a Cu(001)/YF₃(010) (β-YF3 type) stack was studied in ML-r²SCAN+rVV10 with HSE06 band edges, where its n-type Schottky barrier equals 3.67 eV.

Within ML-r2SCAN meta-GGA, BGa [Pmma] (remark: without LO-TO splitting) is found to have a highest optical phonon frequency at Γ of 962 cm-1.

Within ML-BEEF-vdW, on RPBE's structures, the (110) surface of PtIr₂ [Immm] is found to have an E_ads(O) from BEEF-vdW of 0.82 eV.

Within ML-r2SCAN meta-GGA, the point defect V_{O}× in Ba₂PdTiO₆ [Fm3̄m] (oxygen-rich environment) is found to have a defect formation energy of 1.77 eV.

Within ML-r²SCAN+rVV10, a stack of two CrPS₃ monolayers (remark: this method failed a lab check) is found to have a W_sep of 0.270 J m-2.

Within ML-r2SCAN meta-GGA, the (100) surface of CuMg₂GaS₄ [Pmn2₁] is found to have an E_surf of 0.61 J m-2.

a stack of two CuPtSe₄ monolayers was studied in ML-r²SCAN+rVV10 (remark: this method failed a lab check), where its W_sep equals 0.462 J m-2.

Within ML-HSE06 hybrid DFT, Pb₂CaI₆ [P3̄1m] is found to have a predicted band-gap energy of 3.42 eV.

Within ML-r²SCAN+rVV10 with HSE06 band edges, a Rh(111)/ZrO₂(1̄11) (baddeleyite structure) stack is found to have an n-type Schottky barrier of 2.03 eV.

Within ML-r2SCAN meta-GGA, Zr in Ag at 600 K is found to have a segregation free energy at grain boundaries (ΔF_seg) of -0.14 eV.

Mg₂PdBr₃ [R3̄m] was studied in ML-r2SCAN meta-GGA, where its B0 equals 18.1 GPa.

Within ML-r²SCAN+rVV10, C17H40As8Se10 [C2] is found to have an effective hole mass of 7.1 mₑ.

Within ML-r2SCAN meta-GGA, a pair of Co_Cu and Cu_Co antisite defects in CaCu₂Co₂ [I4/mmm] (charge: 0) is found to have an energy required to interchange two atoms on nearby lattice sites of 0.03 eV.

Within ML-r²SCAN+rVV10, single-layer InSe supported on RuAl(110) is found to have a work of separation without relaxation of 2.50 J m-2.

single-layer SnS supported on Zn(0001) was studied in ML-r²SCAN+rVV10, where its work of separation without relaxation equals 0.54 J m-2.

Mg2VSbO6 [R3] was studied in ML-r²SCAN+U, where its electron band mass equals 8.9 mₑ.